# A fitted model's guesses for materials that may not exist

Si₀.₆₃Ta₀.₂Y₀.₁₇OxNy glass (N/(N+O) = 0.3) by ML-DFT-r2SCAN (remark: a learned potential made the glass) => per-atom formation energy -2.43 eV/atom